Neural-network predictions for possibly hypothetical materials (not simulated directly).

Calculations on 1L-GeS in contact with Al(100) with ML-r2SCAN+rVV10 yield an ideal work of separation (unrelaxed) of 0.58 J m⁻².